Surrogate-model predictions.

Compound	Symmetry	Case	Method	Remark	Result
β-AlIn0.25Ga0.75O3/β-Al0.5In0.5GaO3 on β-Al1.25Ga0.75O3(001)	-	-	an ML model of a dielectric-dependent hybrid + spin-orbit coupling	this method failed a lab check	conduction band offset of β-Al₀.₅In₀.₅GaO₃ with respect to β-AlIn₀.₂₅Ga₀.₇₅O₃ -0.7 eV
AlN (0001)A [P6₃mc]/MgPSe₃ (0001) [R3̄]	-	-	ML-r2SCAN+rVV10 with HSE06 band edges	-	valence band offset of AlN with respect to MgPSe₃ -1.9 eV
HfTi₂	Fmmm	(113) slab	ML-DFT-r2SCAN	-	work function 4.0 eV
Fm-3m KF(100) on P-4m2 InGaAs2(001) [zincblende (100)]	-	-	ML-r2SCAN+rVV10 with HSE06 band edges	-	valence band offset of KF with respect to InGaAs₂ -5.3 eV